About these data: all values are estimated by a machine-learned model of the named method and are neither calculated nor measured. Some random noise has been added.

Going by surrogate HSE06, the incremental binding energy (separate cluster and interstitial minus the combined complex, all neutral) for one Au atom in an interstitial position held at a cluster of four Zn substituted next to a vacancy in diamond cubic Si should be 3.5 eV.
For reference, the surrogate HSE06 complex binding energy (isolated defects minus complex) for neutral defects for the complex formed by a H interstitial defect and a vanadium atom occupying a Ge lattice site in zinc-blende Si0.5Ge0.5 (an ordered alloy) is about 2.0 eV.
If you need the incremental interstitial binding energy for the complex formed when an interstitial Cl atom joins a cluster of one As substituted next to a vacancy in diamond-cubic Ge (remark: all defects neutral), surrogate HSE06 gives 2.6 eV.
Surrogate HSE06 puts the pair binding energy (neutral pair from neutral constituents, isolated defects minus complex) for As on Si's site next to interstitial Ru in zinc-blende SiGe (F-43m, an ordered alloy) at -0.06 eV.
The predicted total binding energy (neutral cluster relative to all its separate neutral parts, positive if bound) for the vacancy-centred BS2V cluster in diamond cubic silicon (Fd-3m), using surrogate HSE06, is about 6.3 eV.
Evaluating the binding energy (positive if they attract) (between neutral defects) for the N_Si–Wᵢ center in zinc-blende SiGe (F4̄3m, an ordered alloy) with surrogate HSE06 gives 2.3 eV.
Method: surrogate HSE06; property: binding energy (positive if they attract) (between neutral defects); structure: H on Si's site next to interstitial Hf in zinc-blende SiGe (F-43m, an ordered alloy); value: 2.49 eV.
When a complex of a monovacancy and interstitial titanium in diamond-cubic Ge (Fd-3m) is treated with surrogate HSE06, the binding energy (positive if they attract) (between neutral defects) is about 2.71 eV.
The surrogate HSE06 functional places the binding energy (positive if they attract) (between neutral defects) for the Ni-Nb pair (Ni_Si–Nb_i) in zincblende Si0.5Ge0.5 (F-43m, ordered alloy) at about 2.0 eV.
Density functional theory with surrogate HSE06 puts the E_bind (neutral defects, isolated defects minus complex) for a magnesium–lithium defect pair (Mg_Si–Li_i) in diamond cubic Si (Fd-3m) at 1.8 eV.
Applied to a pair made of a substitutional tellurium atom and a substitutional bromine atom in α-germanium, surrogate HSE06 gives the pair binding energy for neutral defects (isolated defects minus complex) as 2.08 eV.
Based on surrogate HSE06, the capture energy (drop in energy on adding one neutral interstitial to the neutral cluster) for the Ta_i defect attached to a vacancy whose nearest neighbours include three Al in diamond cubic elemental silicon (Fd-3m, #227) is estimated at 2.67 eV.
Entry for the Fe_Si-Mn_Si associate in diamond cubic Si (Fd-3m, cubic): surrogate HSE06 binding energy of the complex for neutral pair from neutral constituents (positive if bound) = 1.5 eV.
Note on a complex of one vacancy and one Si and three Sn on adjoining lattice sites in Ge: total binding energy (energy released on assembling the neutral cluster from isolated neutral defects) with surrogate HSE06 is 1.41 eV.
Using surrogate HSE06, we find that the E_bind for neutral defects (> 0 is attractive) for a nearest-neighbor Cd_{Si}–F_{Ge} pair in zinc-blende SiGe (alloy in an ordered configuration) is 2.40 eV.
What does surrogate HSE06 give for the incremental binding energy (separate cluster and interstitial minus the combined complex, all neutral) of interstitial Al attached to a complex of one vacancy and one Bi on adjoining lattice sites in diamond-cubic Ge (Fd-3m)? about 4.6 eV.
